Learned estimates of DFT results:

formula & theory & remark & energy of formation [eV atom⁻¹] \\
\hline
Si0.55Al0.45O1.14N0.42 glass & ML-r2SCAN & a learned potential made the glass & -2.42 \\